These calculated values have been blurred a little, so none is exact

Interstitial H next to the W-on-Hf substitution in monoclinic HfO2 was studied in approximate HSE06 (remark: some electrons of W_Hf–H_i(-2) may be the host's own), where its binding energy (positive if they attract) (W_Hf(-1) + H_i(-1) → W_Hf–H_i(-2)) equals -0.09 eV.
The Ca_Ga substitutional defect adjacent to the Mn_Ga substitutional defect in wurtzite GaN was studied in approximate HSE06, where its binding energy (positive if they attract) (Ca_Ga(-1) + Mn_Ga(-1) → Ca_Ga–Mn_Ga(-2)) equals -0.18 eV.
Within approximate HSE06, a nearest-neighbor pair of a carbon atom at an interstitial site and chlorine at a carbon site in 4H-SiC (P63mc) (remark: Cl_C–C_i(0) has rearranged away from the named sites) is found to have a reaction energy gain for Cl_C(0) + C_i(0) → Cl_C–C_i(0) of 3.82 eV.
Within approximate HSE06, a complex of F in place of one O atom and Sc at a Zr site in monoclinic ZrO2 is found to have an association energy for F_O(+1) + Sc_Zr(-1) → F_O–Sc_Zr(0) of 0.51 eV.
W on Hf's site next to a vacancy of Zr in Hf0.5Zr0.5O2 in hafnia's polar orthorhombic form, with Hf and Zr in alternate (001) planes was studied in approximate HSE06 (remark: v_Zr can rearrange into a lower defect; a level of W_Hf–v_Zr may be missing), where its binding energy (attraction positive) for W_Hf(+1) + v_Zr(-4) → W_Hf–v_Zr(-3) equals 1.04 eV.
Within approximate HSE06, the nearest-neighbour pair of N at an interstitial site and one N atom in an interstitial position in Si-I is found to have an energy released by the reaction N_i(0) + N_i(0) → N_i–N_i(0) of 3.66 eV.
A vacancy on the O sublattice next to the Nb-on-Ti substitution in tetragonal SrTiO3 (I4/mcm) was studied in approximate HSE06 (remark: sensitive to the host's soft mode; the perfect host can distort, which the reference lacks), where its binding energy for E_F pinned at the conduction band's bottom equals -0.65 eV.
Si in place of one Al atom paired with a Si atom occupying an Al site in alpha-Al2O3 (R-3c) was studied in approximate HSE06, where its pair binding energy (Si_Al(-1) + Si_Al(-1) → Si_Al–Si_Al(-2)) equals 2.24 eV.
Within approximate HSE06, the P_S-V_S pair in 2H-MoS2 (P63/mmc) is found to have an energy released by the reaction P_S(-1) + v_S(0) → P_S–v_S(-1) of 0.19 eV.
The nearest-neighbour configuration of Li at a site normally held by Ga and a single N atom replacing O in monoclinic Ga2O3 was studied in approximate HSE06, where its energy lowering upon pairing, Li_Ga(0) + N_O(+1) → Li_Ga–N_O(+1) equals 2.46 eV.
Within approximate HSE06, N replacing an O atom beside Cl replacing an O atom in wurtzite ZnO is found to have a binding energy for Cl_O(+1) + N_O(0) → Cl_O–N_O(+1) of -0.18 eV.
Within approximate HSE06, the first-neighbour pair formed by the C_i defect and Ge substituting for C in C (Fd-3m) is found to have a pair binding energy at total charge -1 of 2.61 eV.